Predictions of a model fitted to DFT for known or invented materials (not simulated directly).

Formula	Functional	Density [g/cm³]
amorphous S68Si32	an ML model of a learned potential	1.79
amorphous La0.74Si0.16Mg0.1OxNy (N/(N+O) = 0.28)	an ML model of a learned potential	5.53
amorphous Si0.53Mg0.47OxNy (N/(N+O) = 0.31)	an ML model of a learned potential	2.77
amorphous As11Ge43Se30Te16	an ML model of a learned potential	4.85